## LiRuAlSi (P4mm)
ML-r²SCAN results
plasma frequency ωp: 4.4 eV

## Ta3Ti11Si4N22 (C2/m)
ML-r²SCAN results
plasma frequency ωp: 3.0 eV

## Co8Ge (R-3)
ML-r²SCAN results
plasma frequency ωp: 5.2 eV

## Mn8Co13Sb8 (R3m)
ML-r²SCAN results
plasma frequency ωp: 3.0 eV

## MoMnNi6 (P4/mmm)
ML-r²SCAN results
plasma frequency ωp: 2.5 eV

## La9Ge4Au6 (Cmmm)
ML-r²SCAN results
plasma frequency ωp: 2.0 eV

## La2Fe4CuAs3 (P-4m2)
ML-r²SCAN results
plasma frequency ωp: 1.5 eV

## Y3Mg4Al9Ni4 (Pmma)
ML-r²SCAN results
plasma frequency ωp: 2.8 eV

## NiIr2Mn (R-3m)
ML-r²SCAN results
plasma frequency ωp: 4.6 eV

## Mg2Zr6N9 (C2/m)
ML-r²SCAN results
plasma frequency ωp: 2.9 eV

## ScTi2Mn (C2/m)
ML-r²SCAN+rVV10 results
plasma frequency ωp: 2.0 eV

## Sn3Te3Se (P21/m)
ML-r²SCAN+rVV10 results
plasma frequency ωp: 2.6 eV

## Sc3Zn3Al (Cmc21)
ML-r²SCAN results
plasma frequency ωp: 3.1 eV

## VP2Se6 (R3)
ML-r²SCAN+rVV10 results
plasma frequency ωp: 0.9 eV

## Ba3Ga4CoPdRh2 (Cmcm)
ML-r²SCAN results
plasma frequency ωp: 2.2 eV

## V15ZnSn2Rh12 (Cmmm)
ML-r²SCAN results
plasma frequency ωp: 2.7 eV

## ZrTaGa4 (Pmma)
ML-r²SCAN results
plasma frequency ωp: 3.7 eV

## Sr3Ag4Al2 (C2/m)
ML-r²SCAN results
plasma frequency ωp: 3.5 eV

## Hf5Co6Y (Immm)
ML-r²SCAN results
plasma frequency ωp: 3.8 eV

## Ca4C3 (P2/m)
ML-r²SCAN, from the Fermi surface results
mean plasma frequency: 2.2 eV

## LaSn4 (Imma)
ML-r²SCAN results
plasma frequency ωp: 4.6 eV

## Nb2RhAu (P4/mmm)
ML-r²SCAN results
plasma frequency ωp: 6.4 eV

## MgScZn4 (P6/mmm)
ML-r²SCAN results
plasma frequency ωp: 5.6 eV

## BaNiSb2 (Cmmm)
ML-r²SCAN+rVV10 results
plasma frequency ωp: 3.2 eV